Estimated by a model fitted to DFT

1. V(110)/perovskite CaSnO3(010): ML-estimated r²SCAN+rVV10 (remark: this method failed a lab check: work of separation) W_sep 4.92 J/m2
2. PdTe2(0001)/Sn(101): ML-estimated r²SCAN+rVV10 W_sep 0.83 J/m2
3. SiO2(100) (rutile structure) with a Tl(0001) overlayer: ML-estimated r²SCAN+rVV10 (remark: this method failed a lab check: a work of adhesion's change between two substrates) W_sep 0.45 J/m2
4. Al-terminated Ta2AlC(0001) (211 MAX structure) with a TiN(001) overlayer: ML-estimated r²SCAN+rVV10 (remark: this method has passed no lab check, and failed one on pairs that react) W_sep 1.6 J/m2
5. Na(110)/YNi2(111): ML-estimated r²SCAN+rVV10 W_sep 1.22 J/m2
6. PdSb2(100)/Sc2Si2O7(010): ML-estimated r²SCAN+rVV10 (remark: this method failed a lab check: work of separation) W_sep 0.55 J/m2
7. HoTl(100)/PbTe(100): ML-estimated r²SCAN+rVV10 (remark: this method failed a lab check: work of separation) W_sep 1.84 J/m2
8. I4/mcm Ta2Si(101) on R-3m SrCN2(11-20): ML-estimated r²SCAN+rVV10 (remark: this method failed a lab check: work of separation) W_sep 1.19 J/m2